These calculated values have been blurred a little, so none is exact.

This section concerns sample 23 of the contact of amorphous Ti0.50Si0.50 on silicon with Si replaced by B at plane 3, site 1 (4 Si neighbours), whose E_seg (bulk → site) in approximate r2SCAN (VASP, relaxed) is -0.36 eV.
[approximate HSE] The metastable charge-state transition level (+1/0) under the CBM for the C–Ga complex (C(O)–Ga(Al)) in α-alumina is about 5.0 eV.
Within the approximate HSE approximation, the metastable charge-state transition level (-1/-2) under the CBM for S on O's site next to interstitial O in β-Ga2O3 (C2/m) takes the value 1.45 eV.
In the case of vacancy-assisted diffusion of substitutional Mn on Ta sites in WC-type tantalum nitride, the energy of the highest saddle point for an impurity jump from approximate r²SCAN is 1.8 eV.
In approximate HSE, the charge-state transition level (0/-2) under the CBM associated with Sr on Hf's site next to Sr on Hf's site in monoclinic HfO2 (P21/c) (remark: the host may rearrange around Sr_Hf–Sr_Hf(0); the host may rearrange around Sr_Hf–Sr_Hf(-2)) is 4.45 eV.
We consider migration of the Sn interstitial in rhombohedral yttrium oxyfluoride (q=+4) (remark: The r2SCAN search in the smaller supercell gave a path whose top lies 0.7 eV above this path's highest saddle in that same cell; In r2SCAN a form with the displaced host atom further from the guest, or the host further rearranged, lies up to 0.1 eV below the lowest compact form; In r2SCAN the search met a form with two or more host atoms on other elements' sites, 3.7 eV under the path's top; The r2SCAN search in 96 sites also met a path whose top is at only about 2.3 eV; The lowest form's or the saddle's largest moves, in the smaller cell and then in HSE06, add up to over 0.8 Å, so HSE06's value is less sure), for which the approximate r²SCAN three-dimensional diffusion barrier (upper limit) is 4.82 eV.
When the Al–Zr complex (Al(Sc)–Zr(Sc)) in cubic scandium oxide is treated with approximate HSE, the charge-state transition level (+1/0) under the CBM is 0.73 eV.
For In on the Hf site in ferroelectric orthorhombic hafnium oxide (remark: some electrons of In_Hf(-3) may be the host's own; the host may rearrange around In_Hf(-3)), the metastable charge-state transition level (-2/-3) under the CBM expected from approximate HSE is about 0.7 eV.
In the approximate r2SCAN+rVV10 description of the tetragonal HfO2(100)/C-type Dy2O3(110) interface, the work of separation (WoS) is 3.09 J/m^2.
For reference, the approximate r2SCAN (VASP, relaxed) change in electron barrier height (ΔΦB,n) for sample 2 of the contact of amorphous Ti0.33Si0.67 on silicon with Si replaced by Ga at plane 3, site 4 (4 Si neighbours) is about 0.48 eV.
The entry for F_i at the Ge/Si(110) heterointerface (1.59×10¹⁴ atoms/cm²) records the approximate HSE E(impurity at interface) − E(impurity in bulk Si) as about 0.04 eV.
